Machine-learning estimates, not calculations

Formula & Space group & System & Functional & Remark & Result \\
\hline
CuAu-I ordered InGaAs2 & P-4m2 & complex of Nb occupying one In site and a single As vacancy at nearest-neighbour separation, an ordered alloy & surrogate HSE06 & - & energy lowering upon pairing, Nb_In(0) + v_As(+1) → Nb_In–v_As(+1) 0.33 eV \\
3C-SiC & - & mobile interstitial Lu with charge +3 & surrogate r2SCAN & - & migration barrier 2.75 eV \\
2H-WS2 & P63/mmc & Cl-on-S substitution and an interstitial Co atom side by side & ML-estimated HSE06 & - & fixed-charge binding energy (q = 0) 0.33 eV \\
Si2N2O & Cmc21 & Mg on the Si site beside substitutional La on the Si sublattice & estimated HSE06 & shallow levels aren't counted & location of ε(-1/-2) above the valence band edge 2.39 eV \\
wurtzite GaN & - & Mo_Ga-Sc_Ga complex & ML-predicted HSE06 & shallow levels aren't counted & ε(+3/+2) above the valence band maximum 0.81 eV \\
ZrO2 & P42/nmc & interstitial ruthenium diffusion, tetragonal, charge +3 & ML-predicted HSE06 & - & activation energy for migration 2.72 eV \\
α-quartz SiO2 & - & interstitial F next to interstitial O & estimated HSE06 & shallow levels aren't counted & thermodynamic -1/-3 level above the valence band 5.3 eV \\
litharge-type SnO & - & Na_i interstitial beside a Mn atom occupying a Sn site & ML-HSE06 & - & binding energy (positive if they attract) (Fermi level at the valence band's top) 0.03 eV \\
HfSiO4 & I41/amd & single C atom replacing Si and a single Y atom replacing Hf on neighbouring sites & ML-estimated HSE06 & - & binding energy, neutral complex from neutral partners 1.4 eV \\
ZrSiO4 & I41/amd & I migration by the interstitial mechanism, zircon-type, charge +1 & ML-estimated HSE06 & - & activation energy for migration 0.29 eV \\
bulk hexagonal BN & - & Na on B's site next to Na on B's site & ML-predicted HSE06 & - & complex binding energy for total charge +1 3.35 eV \\
2H-WSe2 & - & nearest-neighbour pair of substitutional Ti on the W site and the Al_W substitutional defect & estimated HSE06 & - & binding energy for all-neutral constituents 0.34 eV \\